About these data: all values are estimated by a machine-learned model of the named method and are neither calculated nor measured. Some random noise has been added.

When the nearest-neighbour pair of the S_Si substitutional defect and the Al interstitial in SiGe, ordered as zinc blende (the real alloy is random) is treated with ML-predicted HSE06, the neutral-pair binding energy (positive when the pair is more stable than its separate neutral parts) is about 2.4 eV.
For the total cluster binding energy of a single S3BeV defect in Ge (Fd-3m) (remark: all defects neutral), ML-predicted HSE06 yields 7.58 eV.
With the ML-predicted HSE06 functional, the binding energy (separated minus paired, all defects neutral) for N on the O sublattice immediately neighbouring one vanadium atom in an interstitial position in α-Al2O3 works out to 5.9 eV.
Checked the ML-predicted r2SCAN segregation energy for a single H interstitial at the Sc5Sn3 (relaxed from COD 8104090)/Si(001) interface (remark: an idealized interface) and got about -2.0 eV.
